Estimated by a model fitted to DFT

ML-HSE06 predicts that a Sc atom occupying an In site beside a Br_O substitution in InGaZnO4 (space group P2/m) (an ordered alloy) has a binding energy of the neutral pair of 0.11 eV. estimated HSE06 predicts that the Ba_Mo-F_i pair in 2H-MoS2 has a binding energy (positive if they attract) (between neutral defects) of 1.25 eV. surrogate HSE06 gives a complex of a single O interstitial and Ag substituting for Sn at nearest-neighbour separation in rutile SnO2 an energy gain upon Ag_Sn(-2) + O_i(0) → Ag_Sn–O_i(-2) of 1.02 eV. surrogate HSE06 predicts that Sc on Zr's site next to interstitial Be in monoclinic ZrO2 (space group P21/c) has a binding energy when E_F lies at the host's own trapped hole's level of 0.19 eV. ML-predicted HSE06 predicts that one Li atom in an interstitial position next to C substituting for Si in α-quartz SiO2 has an energy lowering upon pairing, C_Si(0) + Li_i(-1) → C_Si–Li_i(-1) of 2.17 eV. ML-estimated HSE06 predicts that substitutional Li on the Ga site paired with one N atom in an interstitial position at nearest-neighbour distance in wurtzite GaN has a binding energy (positive if they attract) (Li_Ga(-2) + N_i(+1) → Li_Ga–N_i(-1)) of 2.26 eV. surrogate HSE06 predicts that the Na_Zn-Cu_i pair in wurtzite ZnO has a neutral complex dissociation energy of 3.4 eV. ML-HSE06 gives O occupying one Si site directly beside substitutional Te on the C site in 4H-SiC an equilibrium binding energy at the conduction band's bottom of 3.67 eV. estimated HSE06 gives an O atom occupying a La site paired with a H atom at an interstitial site in hexagonal La2O3 a binding energy (positive if they attract) (O_La(+1) + H_i(+1) → O_La–H_i(+2)) of 0.71 eV. ML-predicted HSE06 gives Zr at an Al site next to a Cu interstitial in alpha-Al2O3 (space group R-3c) a charge-neutral pair binding energy of 2.14 eV. ML-predicted HSE06 predicts that a nearest-neighbor pair of Na in place of one Mg atom and substitutional In on the Mg sublattice in MgO (space group Fm-3m) has a binding energy at E_F = the valence band's top of 0.1 eV. estimated HSE06 gives the first-neighbour pair formed by B occupying one Al site and one W atom in place of a host Al atom in wurtzite AlN an energy released by the reaction B_Al(0) + W_Al(-1) → B_Al–W_Al(-1) of 0.45 eV. ML-HSE06 predicts that the Lu_In substitutional defect with one Al atom in place of a host In atom as its nearest neighbour in bixbyite In2O3 has a pair binding energy at total charge +1 of 0.12 eV. ML-estimated HSE06 predicts that one Na atom in place of a host Hf atom adjacent to the Cu_i defect in o-HfO2 (space group Pca21) has a binding energy evaluated at the host's own trapped hole's level of 0.27 eV. ML-predicted HSE06 predicts that the nearest-neighbour pair of one Nb atom in place of a host La atom and a vacant La site in rhombohedral LaAlO3 (space group R-3c) has a neutral complex dissociation energy of 6.9 eV. ML-predicted HSE06 gives a complex of Nb occupying one Ga site and substitutional Ta on the Ga site at nearest-neighbour separation in β-Ga2O3 a binding energy of the complex formed via Nb_Ga(+1) + Ta_Ga(+2) → Nb_Ga–Ta_Ga(+3) of -0.58 eV. ML-predicted HSE06 predicts that a single Se atom replacing As with substitutional Si on the As site as its nearest neighbour in zinc-blende GaAs has a charge-neutral pair binding energy of 1.63 eV. surrogate HSE06 gives substitutional Mg on the Ge site next to one Sr atom in place of a host Ge atom in rutile GeO2 a binding energy for Mg_Ge(0) + Sr_Ge(+1) → Mg_Ge–Sr_Ge(+1) of 2.1 eV. surrogate HSE06 gives the As_Sn-Be_Sn complex in alpha-SnO (space group P4/nmm) a binding energy (positive if they attract) (Fermi level at the conduction band's bottom) of 0.35 eV. ML-HSE06 gives the B_Be-N_O pair in wurtzite BeO a complex binding energy with E_F at the valence band's top of -1.1 eV. ML-predicted HSE06 predicts that a complex of the H_i defect and one Cu atom in an interstitial position at nearest-neighbour separation in BN (space group F-43m) has a binding energy of the +2 complex of -0.1 eV. ML-estimated HSE06 gives a complex of substitutional B on the C sublattice and a V_C vacancy in diamond (C) a binding energy at E_F = mid-gap of 1.92 eV. ML-estimated HSE06 gives interstitial Li with the W_Zn substitutional defect as its nearest neighbour in zinc-blende ZnTe a binding energy (positive if they attract) (W_Zn(-1) + Li_i(+1) → W_Zn–Li_i(0)) of 0.56 eV. ML-HSE06 predicts that an extra Ni atom between lattice sites adjacent to Te occupying one Ge site in germanium has a binding energy when E_F lies at the conduction band's bottom of -0.01 eV. estimated HSE06 predicts that a pair made of zinc on the silicon site and interstitial vanadium in zinc blende SiGe (compositionally ordered alloy) has a binding energy Eb for (Zn_Si–vanadium_i)⁻ formed from Zn_Si²⁻ + vanadium_i⁺ (energy cost of separating the pair) of 1.06 eV. ML-predicted HSE06 predicts that Be on W's site next to interstitial Cu in 2H-WS2 (space group P63/mmc) has a pair binding energy at total charge 0 of 1.21 eV. estimated HSE06 predicts that the nearest-neighbour pair of the Mo_Ca substitutional defect and substitutional Si on the Ca site in fluorite CaF2 has a binding energy (positive if they attract) (Mo_Ca(-1) + Si_Ca(0) → Mo_Ca–Si_Ca(-1)) of 1.5 eV. ML-predicted HSE06 gives As in place of one Y atom paired with a Nb atom occupying an Y site in bixbyite Y2O3 an energy lowering upon pairing, As_Y(0) + Nb_Y(+1) → As_Y–Nb_Y(+1) of 0.64 eV. ML-HSE06 gives a single Re atom replacing Si paired with substitutional C on the Si site at nearest-neighbour distance in diamond cubic Si (space group Fd-3m) a reaction energy gain for C_Si(0) + Re_Si(+2) → C_Si–Re_Si(+2) of 0 eV. ML-predicted HSE06 predicts that the Nb_Si-Zr_Si complex in β-Si3N4 has an energy lowering upon pairing, Nb_Si(-1) + Zr_Si(-2) → Nb_Si–Zr_Si(-3) of 0.11 eV.